Estimates, from a fitted model

# ML-estimated fundamental band gap [eV]
La<sub>1.98</sub>Nd<sub>0.02</sub>O<sub>3</sub> = 5.42
As<sub>4</sub>Fe<sub>2</sub>La<sub>8</sub>O<sub>23</sub>W = 1.67
I<sub>3</sub>InLi<sub>6</sub>O<sub>12</sub> = 4.16
Zn<sub>0.62</sub>Cd<sub>0.38</sub>Se = 2.21
HfS<sub>0.6</sub>Se<sub>2.4</sub> = 1.22
Mg<sub>0.2325</sub>Li<sub>0.6975</sub>Zn<sub>2.022</sub>Ga<sub>0.048</sub>O<sub>3</sub> = 3.59
CsFeO<sub>12</sub>Pb<sub>5</sub> = 1.56
BaAg<sub>2</sub>GeSe<sub>3.92</sub>S<sub>0.08</sub> (space group I222) = 1.55